* MoNi$_4$/CdS(0001): ML-r²SCAN with HSE06 band edges (remark: this method failed a lab check) Schottky barrier Φ$_n$ 0.1 eV
* CaSn3 on Cd2SeTe(001): ML-r²SCAN with HSE06 band edges (remark: this method failed a lab check) Schottky barrier Φ$_n$ -0.4 eV
* Pt2Sn3 on InGaAs2(001): ML-r²SCAN with HSE06 band edges (remark: this method failed a lab check) Schottky barrier Φ$_n$ 0.0 eV
* Y$_3$Au$_2$/Si(110): ML-r²SCAN with HSE06 band edges (remark: this method failed a lab check) Schottky barrier Φ$_n$ 0.4 eV
* Y$_5$Sn$_3$/H-terminated diamond(111): ML-r²SCAN with HSE06 band edges (remark: this method failed a lab check) Schottky barrier Φ$_n$ 3.9 eV
* Pd$_5$In$_3$/AlGaN$_2$(000$\bar{1}$): ML-r²SCAN with HSE06 band edges (remark: this method failed a lab check) Schottky barrier Φ$_n$ 3.1 eV
* Ta$_2$AlC/GaP(110): ML-r²SCAN with HSE06 band edges (remark: this method failed a lab check) Schottky barrier Φ$_n$ 0.9 eV
* Er$_3$Si$_5$/H-terminated diamond(100): ML-r²SCAN with HSE06 band edges (remark: this method failed a lab check; 4f levels left out) Schottky barrier Φ$_n$ 4.3 eV
* HfCo/Si(111), with N segregation: ML-r²SCAN with HSE06 band edges (remark: this method failed a lab check) Schottky barrier Φ$_n$ 0.4 eV
* Sc$_3$CoC$_4$/GaAs(100): ML-r²SCAN with HSE06 band edges (remark: this method failed a lab check) Schottky barrier Φ$_n$ 0.4 eV
* SrSi/ZnS(001): ML-r²SCAN with HSE06 band edges (remark: this method failed a lab check) Schottky barrier Φ$_n$ 0.8 eV
* Y5Sn3 on AlN(000-1): ML-r²SCAN with HSE06 band edges (remark: this method failed a lab check) Schottky barrier Φ$_n$ 2.5 eV
* Re/Ge(100): ML-r²SCAN with HSE06 band edges (remark: this method failed a lab check) Schottky barrier Φ$_n$ 0.6 eV
* NbIr on SiGe(110): ML-r²SCAN with HSE06 band edges (remark: this method failed a lab check) Schottky barrier Φ$_n$ 0.7 eV
* Ta$_2$Se/c-BN(110): ML-r²SCAN with HSE06 band edges (remark: this method failed a lab check) Schottky barrier Φ$_n$ 2.6 eV
* V$_2$Ga$_5$/diamond(110): ML-r²SCAN with HSE06 band edges (remark: this method failed a lab check) Schottky barrier Φ$_n$ 4.3 eV
* NbO/InP(100): ML-r²SCAN with HSE06 band edges (remark: this method failed a lab check) Schottky barrier Φ$_n$ 0.4 eV
* ScPd$_2$Ga/ZnTe(001): ML-r²SCAN with HSE06 band edges (remark: this method failed a lab check) Schottky barrier Φ$_n$ 0.9 eV
* YNi$_3$/GaN(10$\bar{1}$0): ML-r²SCAN with HSE06 band edges (remark: this method failed a lab check) Schottky barrier Φ$_n$ 1.2 eV
* Mo$_2$B/AlAs(001): ML-r²SCAN with HSE06 band edges (remark: this method failed a lab check) Schottky barrier Φ$_n$ 0.9 eV
* PdPb$_2$/ZnO(10$\bar{1}$0): ML-r²SCAN with HSE06 band edges (remark: this method failed a lab check) Schottky barrier Φ$_n$ 0.0 eV
* Nb3In on c-BN(001): ML-r²SCAN with HSE06 band edges (remark: this method failed a lab check) Schottky barrier Φ$_n$ 3.4 eV
* Nb$_3$Ga/ZnO(0001): ML-r²SCAN with HSE06 band edges (remark: this method failed a lab check) Schottky barrier Φ$_n$ -0.6 eV
* CuTe/AlN(000$\bar{1}$): ML-r²SCAN with HSE06 band edges (remark: this method failed a lab check) Schottky barrier Φ$_n$ 3.6 eV